{"formula": "ZnMgSeS", "sg": "P3m1", "case": "Tm replacing Zn", "xc": "ML-HSE06", "remark": "further charges may be stable; 4f levels left out", "E(+/0) - E_VBM [eV]": 2.9}
{"formula": "As16S17", "sg": "P1", "case": "Al on As's site", "xc": "ML-r2SCAN with HSE06 band edges", "remark": "further charges may be stable", "E(+/0) - E_VBM [eV]": 0.4}